Estimates, from a fitted model

# ML-estimated high-frequency dielectric constant; ML-estimated forbidden gap [eV]; ML-estimated static dielectric constant; ML-estimated highest phonon frequency [meV]; ML-estimated average volume per atom [Å³/atom]
NdTlS<sub>2</sub> (No. 166): 7.0 2.07 24 29.4 27.3
Ca<sub>3</sub>Co<sub>2</sub>(SiO<sub>4</sub>)<sub>3</sub>: 3.43 3.25 8 118 10.59
CsGaO<sub>2</sub> (No. 15): 3.10 4.88 10 92.4 18.53
Y2Ir2S7: 9.5 1.38 14 48.4 18.85
Cu<sub>2</sub>Mg<sub>2</sub>Fe<sub>12</sub>O<sub>22</sub>: 5.5 1.83 17 85.8 10.48
Co<sub>0.9</sub>Fe<sub>0.1</sub>O: 5.3 2.81 15 62.3 9.79
Tb<sub>2</sub>NiS<sub>4</sub>: 8.2 1.20 19 45.0 19.50
Al<sub>3</sub>ZnAs<sub>5</sub>Sn: 9.5 1.76 12 45.7 23.6
CBr: 3.60 3.58 4.1 166 21.3
V<sub>4</sub>S<sub>8</sub>Sn: 12.7 0.24 15 52.8 18.09
Na<sub>3</sub>N<sub>13</sub>: 2.44 4.76 5.6 276 13.85
C<sub>2</sub>HKO<sub>4</sub>: 2.42 4.12 5.1 326 12.06
Li2SiAs2: 7.7 1.70 12 58.7 19.23
Cr<sub>8</sub>Ni<sub>3</sub>Se<sub>3</sub>S<sub>12</sub>: 13.5 0.57 18 46.3 16.30
Li<sub>4.65</sub>Ga<sub>0.35</sub>TeO<sub>6</sub>: 3.08 4.68 10 89.1 9.17
Be<sub>2</sub>ZnAs<sub>2</sub>: 10.7 1.20 17 62.2 15.70
Sr<sub>5</sub>Zn<sub>7</sub>Sb<sub>8</sub>: 13.1 0.24 21 22.3 27.6
V<sub>2</sub>Cr<sub>2</sub>Ni<sub>3</sub>O<sub>11</sub>: 4.65 2.01 9 107 10.71
NdNbGeSe6: 9.3 1.14 20 37.0 25.0
Cu<sub>2</sub>Pt<sub>7</sub>O<sub>16</sub>: 8.8 1.06 12 86.8 11.17
Ge<sub>2</sub>Sb<sub>2</sub>SeS<sub>4</sub>: 11.3 1.51 44 42.4 24.2
RbF<sub>2</sub>: 2.17 3.44 6.2 57.8 19.29
Ba<sub>2</sub>Cu<sub>4</sub>NiGe<sub>2</sub>O<sub>9</sub>: 4.06 2.43 11 100 14.21
Sc<sub>0.95</sub>Y<sub>0.05</sub>C<sub>0.82</sub> (No. 225): 12.6 0.96 44 86.0 13.45
Ti<sub>2</sub>CaAs<sub>2</sub>O<sub>8</sub>: 4.15 3.00 23 110 13.36
Mn<sub>2</sub>S<sub>7</sub>: 7.2 1.96 10 63.5 20.1
Cu<sub>0.1</sub>Ag<sub>0.9</sub>I: 4.53 2.69 7.1 18.1 32.8
Al<sub>0.64</sub>In<sub>0.13</sub>Ga<sub>0.1725</sub>Fe<sub>0.0575</sub>N: 4.65 3.34 11 100 11.24
MgGa<sub>2</sub>H<sub>4</sub>Se<sub>6</sub>: 4.52 2.99 7.1 207 21.6
Ba<sub>4</sub>F<sub>6</sub>O (No. 186): 2.41 7.74 10 49.2 19.65
KZr2N3: 6.4 2.25 31 85.2 14.98
Pmm2 Al5P3Se3: 6.4 2.29 10 60.0 22.2